Machine-learning estimates for materials that may not exist (not calculations).

When NaTlCu₂F₈ [I422] is calculated with ML-r2SCAN, the electron effective mass is 2.74 m0.
We ran ML-r2SCAN+rVV10 on KPaP2 [R-3m] and found that its electron effective mass is 6.0 m0.
When InGa₇Cu₈Se₈S₈ [P1̄] is calculated with ML-r2SCAN+rVV10, the electron effective mass is 0.142 m0.
When CsInAl2Cl8 [R-3] is calculated with ML-r2SCAN+rVV10, the electron effective mass is 0.75 m0.
When NiWSiO6 [P312] is calculated with ML-r2SCAN+U, the electron effective mass is 1.79 m0.
We ran ML-r2SCAN+rVV10 on Rb₂CdGeTe₄ [I4̄2m] and found that its electron effective mass is 0.36 m0.
We ran ML-r2SCAN+rVV10 on CuK4I5 [Immm] and found that its electron effective mass is 0.38 m0.
We ran ML-r2SCAN+U+rVV10 on Mn(NH2)2 [P42/nmc] and found that its electron effective mass is 0.54 m0.